Compound; Space group; Theory; Result
SnBe₂S₄; P4̄2m; ML-DFT-HSE06; electronic permittivity 5.55
CaBi2O4; C2; ML-DFT-r2SCAN; electronic permittivity by r2SCAN 4.72
FeSr₃SbS₁₀; Pna2₁; ML-r2SCAN and r2SCAN+rVV10; electronic permittivity 6.33
HgPb₄SeS₄; I4/m; ML-DFT-r2SCAN; electronic permittivity 12.7
Ag₄NiHf₄S₁₀; Cm; ML-DFT-HSE06; electronic permittivity 7.92
HgH₄P₂O₄; C2/c; ML-DFT-r2SCAN; electronic permittivity 2.87
Ba2FeHfHO5; Pmc21; ML-DFT-r2SCAN; electronic permittivity by r2SCAN 4.74
Ag3CuS2; I41/a; ML-r2SCAN and r2SCAN+rVV10; electronic permittivity 8.7